Surrogate-model predictions

When vacancy-mediated Sn diffusion on the Zr sublattice in tetragonal ZrO2 in P42/nmc, no. 137 (net charge -4) is calculated with ML-estimated DFT-r2SCAN, the migration barrier is 2.96 eV.